At the ML-r2SCAN level, LiNiIn [No. 187] shows a compression modulus of 75 GPa.